Approximate values from a learned model for known or invented materials

Task: estimate the ML-DFT (r2SCAN) result for rhombohedral Y₈NSe₃Mo₃ (R3̄m).
Answer: imaginary part of the interband dielectric function at 0.75 eV 24.1

Q: What does ML-DFT (r2SCAN) give for trigonal TiPd₂In₂ (P3̄m1)?
A: The imaginary part of the interband dielectric function at 0.75 eV is 23.7.

Task: estimate the ML-DFT (r2SCAN) result for monoclinic Hf₁₀NbTe₈As₄PtRh₅ (Cm).
Answer: imaginary part of the interband dielectric function at 0.75 eV 16.3

Q: What does ML-DFT (r2SCAN) give for Y12Zn25In12Rh8 (P1)?
A: The imaginary part of the interband dielectric function at 0.75 eV is 58.

Q: What does ML-DFT (r2SCAN) give for monoclinic ordered Ba₀.₅Sr₀.₅Sm₂ (C2)?
A: The imaginary part of the interband dielectric function at 0.75 eV is 42.4.

Task: estimate the ML-DFT (r2SCAN) result for orthorhombic La₂Nb₄Ru₂C₄NO₂ (Pma2).
Answer: imaginary part of the interband dielectric function at 0.75 eV 26.1

Task: estimate the ML-DFT (r2SCAN) result for tetragonal CaMg₇Ag₈Sb₈ (P4/nmm).
Answer: imaginary part of the interband dielectric function at 0.75 eV 2.52

Q: What does ML-DFT (r2SCAN) give for Pt2CuB2 (I4/mmm)?
A: The imaginary part of the interband dielectric function at 0.75 eV is 9.0.

Q: What does ML-DFT (r2SCAN) give for hexagonal Ni₆SiAs₂ (P6̄2m)?
A: The imaginary part of the interband dielectric function at 0.75 eV is 31.0.

Task: estimate the ML-DFT (r2SCAN) result for trigonal La₂CuGa₆ (P3̄m1).
Answer: imaginary part of the interband dielectric function at 0.75 eV 57

Task: estimate the ML-DFT (r2SCAN) result for orthorhombic Ag₆Au₅Si (Immm).
Answer: imaginary part of the interband dielectric function at 0.75 eV 67

Task: estimate the ML-DFT (r2SCAN) result for monoclinic SrYSi₂Sn (C2/m).
Answer: imaginary part of the interband dielectric function at 0.75 eV 24.2

Q: What does ML-DFT (r2SCAN) give for Er2Zn8SiGe2Au6 (Cm)?
A: The imaginary part of the interband dielectric function at 0.75 eV is 52.

Q: What does ML-r2SCAN+rVV10 give for Zr24Bi4As8Se3S9 (P-6c2)?
A: The imaginary part of the interband dielectric function at 0.75 eV is 42.8.

Q: What does ML-DFT (r2SCAN) give for tetragonal Pd₂ZnBi (P4/mmm)?
A: The imaginary part of the interband dielectric function at 0.75 eV is 42.6.

Task: estimate the ML-DFT (r2SCAN) result for monoclinic PtIr₂ (C2/m).
Answer: imaginary part of the interband dielectric function at 0.75 eV 120

Task: estimate the ML-DFT (r2SCAN) result for monoclinic InCoSn₃ (C2/m).
Answer: imaginary part of the interband dielectric function at 0.75 eV 49.8

Task: estimate the ML-DFT (r2SCAN) result for monoclinic Ni₇GaAs₂ (P2₁/m).
Answer: imaginary part of the interband dielectric function at 0.75 eV 56

Task: estimate the ML-DFT (r2SCAN) result for cubic CoSi₂Mo₂IrRu₂ (F4̄3m).
Answer: imaginary part of the interband dielectric function at 0.75 eV 23.3

Task: estimate the ML-DFT (r2SCAN) result for Pa7Zn8Ni49Ge16 (I-4m2).
Answer: imaginary part of the interband dielectric function at 0.75 eV 57

Q: What does ML-DFT (r2SCAN) give for monoclinic SmEr₂Si₉Ni₃ (C2/m)?
A: The imaginary part of the interband dielectric function at 0.75 eV is 36.5.

Task: estimate the ML-DFT (r2SCAN) result for HfAuCd (Pnma).
Answer: imaginary part of the interband dielectric function at 0.75 eV 37.5

Q: What does ML-DFT (r2SCAN) give for tetragonal Sr₄Sn₁₆PdPt (P4/mmm)?
A: The imaginary part of the interband dielectric function at 0.75 eV is 97.

Task: estimate the ML-DFT (r2SCAN) result for orthorhombic La₂₄Al₂Zn₅Cu₅ (Immm).
Answer: imaginary part of the interband dielectric function at 0.75 eV 64